# ML estimates for real and hypothetical materials (not first-principles results)

Crystal  Space group  Theory  Result
Cu$_{3}$Ni  P3m1, No. 156  ML-r2SCAN  bulk resistivity at room temperature 2.98 micro-ohm cm
RbI$_{2}$Cl$_{3}$  Pnnm, No. 58  ML-HSE06  estimated band-gap energy 2.89 eV